Please note that all values here are machine-learned estimates of the indicated method's results, not actual calculations or measurements. Some random noise has been added.

For substitutional In at the interface of Si(111) with an overlayer of TiNi2Ga (remark: an idealized interface), the segregation energy (negative when the best interface site is more stable than a site inside the semiconductor) at the estimated r2SCAN level of theory is -1.3 eV.
With the estimated r2SCAN functional, the segregation energy (dopant energy at the best interface site minus that inside the semiconductor) for substitutional In on the Si site at the buried interface of V-covered Si(110) (remark: an idealized interface) works out to -1.4 eV.
Within the estimated r2SCAN approximation, the bulk-to-interface segregation energy for an extra C atom between lattice sites at the interface of RhBi on Si(001) (remark: an idealized interface) takes the value about -2.23 eV.
We report the estimated r2SCAN best-site segregation energy (interface minus semiconductor interior) for the In_Si substitutional defect at the interface that Si(001) forms with Y5Ge3 (remark: an idealized interface) as -1.9 eV.
Using estimated r2SCAN, we find that the dopant segregation energy (best interface site relative to the semiconductor interior, negative if the interface is preferred) for a single In atom replacing Si placed at the amorphous Tb2O3-on-Si(001) interface (remark: an idealized interface; a learned potential made the glass) is 0.32 eV.
When As occupying one Si site at the plane of contact between CoSi and Si(110) (remark: an idealized interface) is treated with estimated r2SCAN, the bulk-to-interface segregation energy is -1.21 eV.
Here the minimum segregation energy (interface minus semiconductor interior, at the most favourable site) for Be on the Si sublattice located at the Si(001)/amorphous Sc0.8Y0.2O1.5 boundary (remark: an idealized interface; a learned potential made the glass) is given by estimated r2SCAN as -1.4 eV.
We consider Pt on Si(001) with one H atom in an interstitial position at the interface (remark: an idealized interface), for which the estimated r2SCAN segregation energy (final minus initial energy as the dopant leaves the semiconductor interior for the best interface site) is -1.20 eV.
Property: interfacial dopant segregation energy; system: the Rh2Ge (Co2Si type)/SiGe(001) interface with Ga substituting for Si (remark: an idealized interface); estimated r2SCAN value: -0.5 eV.
The estimated r2SCAN data give the solute segregation energy (energy with the dopant at its preferred interface site less that with it in the semiconductor) for Na on Ge(110) with Bi at a site normally held by Ge at the interface (remark: an idealized interface) as -1.5 eV.
The short answer is that the estimated r2SCAN dopant segregation energy (best interface site relative to the semiconductor interior, negative if the interface is preferred) for the H_i defect at the interface between Pd (fcc) and Si(110) (remark: an idealized interface) is -1.02 eV.
With estimated r2SCAN, the segregation energy per dopant atom for Hf5Ga3 (relaxed from COD 1523286) on Si(001) with an extra Cu atom between lattice sites at the interface (remark: an idealized interface) is about -1.79 eV.
For a substitutional B atom located at the Si(001)/RuO2 (rutile type) boundary (remark: an idealized interface), the estimated r2SCAN segregation energy per atom (most stable interface position minus a position inside the semiconductor) is -0.7 eV.
We consider N at a site normally held by Si at the Si(001) face beneath a layer of Ti2Cu3 (remark: an idealized interface), for which the estimated r2SCAN interface segregation energy (lowest-energy interface site minus semiconductor bulk site) is -4.04 eV.
The estimated r2SCAN result for the dopant segregation energy (best interface site relative to the semiconductor interior, negative if the interface is preferred) of the Ti_i defect at the interface of Si(111) with an overlayer of Lu (remark: an idealized interface) is -2.6 eV.
